ScTa3N4 in Pm-3m, no. 221, neutral Sc-site vacancy, Sc-rich chemical potentials / ML-r2SCAN / ΔM_tot 0.01 μ_B
GaLiRbO6 in Pc, no. 7 / ML-r²SCAN+U and HSE06 / magnitude of dh 1.16 pC/N
FeSi17C24 in Pm, no. 6 / ML-r2SCAN / energy gain of the FM state over the most stable alternative spin configuration -10 meV per magnetic atom
AgLa(TeO4)2 in C2/m, no. 12 / ML-r2SCAN / B/G ratio 2.55
La4Pd2ZnB6 in R-3m / ML-r2SCAN / R at the reflectance dip 47.3 %
La2UTc2 in P4/mbm, no. 127 / ML-r2SCAN / interband imaginary permittivity ε″ at 1 eV 61
Y2Ti7Mn4Ge3O24 in P-4, no. 81 / ML-r²SCAN+U and HSE06 / maximum harvesting FOM (e31,f)²/(ε_0ε_r) 2.97 GPa
Sr5O4 in C2/m, no. 12 / ML-r2SCAN / DOS at the Fermi level 0.132 per eV per atom